Rough figures, taken from calculations and perturbed at random.

Q: What is the approximate r2SCAN meta-GGA lowest energy found relative to the nearest pair (charge -2, 3.84 Å apart) for a N(O)-Al(Hf) pair in m-HfO2? A: about -0.06 eV.
Note on a F(O)-F(O) pair in rutile (TiO2) (remark: sensitive to the host's soft mode): lowest energy found relative to the nearest pair (charge +2, 4.45 Å apart) with approximate r2SCAN meta-GGA is -0.11 eV.
We consider a Sn(In)-Si(In) pair in bixbyite In2O3, for which the approximate r2SCAN meta-GGA lowest energy found relative to the nearest pair (charge +2, 5.08 Å apart) is about 0.13 eV.
For a v(O)-Ca(Y) pair in cubic Y2O3 (Ia-3, no. 206), we find the approximate r2SCAN meta-GGA lowest energy found relative to the nearest pair (charge +1, 4.19 Å apart) to be 0.58 eV.
Method: approximate r2SCAN meta-GGA; property: lowest energy found relative to the nearest pair (charge 0, 3.73 Å apart); structure: an In(Hf)-F(O) pair in baddeleyite-type HfO2; value: about 0.2 eV.
